Machine-learning estimates, not calculations

Q: What does ML-predicted r²SCAN+rVV10 give for CsCl-type TmTl(110) deposited on cubic RbBr(100) (remark: this method failed a lab check: work of separation)?
A: The work of separation is 0.44 J/m².

Task: estimate the ML-predicted r²SCAN+rVV10 result for Fm-3m Pt(110) on P63/mmc MnSb(10-11).
Answer: work of separation 3.69 J/m²